Wherever a method is named below, the value is a machine-learned estimate of what it would give, not a calculation or measurement. Some random noise has been added.

The surrogate r2SCAN functional places the interfacial work of separation (both surfaces relaxed, impurity retained by the one that binds it more strongly) for the RuAl(110)/Y-ended aluminium diboride-type YB2(11-21) interface after the addition of N at 0.21 monolayer coverage (remark: not checked against measurements) at 1.4 J/m2.
[surrogate r2SCAN] The work of separation (relaxed separated slabs minus the joined interface, per unit area, with the impurity on its preferred side) for Ga(010) on rock salt-type VN(110) with 9.3 atoms/nm² of H between them (remark: not checked against measurements) is about 0.7 J/m².
Entry for the Cr(110)/baddeleyite-type HfO2(-111) interface with an amount of F equivalent to 0.71 ML (remark: this method failed a lab check: a work of adhesion's change between two substrates): surrogate r2SCAN+rVV10 work of separation after relaxation = 0.87 J/m².
With surrogate r2SCAN, the film-substrate work of separation (including relaxation, with the impurity remaining on the surface where it is more stable) for In(101) on X1 oxyorthosilicate-type La2SiO5(-101) with 4.1e14 atoms/cm² of Mg between them (remark: not checked against measurements) is 0.9 J/m2.
In surrogate r2SCAN, the relaxed work of separation associated with Cr(110) on YOF(0001) (rhombohedral oxyfluoride structure) with F at 13.1 atoms per nm² trapped beneath the film (remark: not checked against measurements) is 0.1 J/m2.
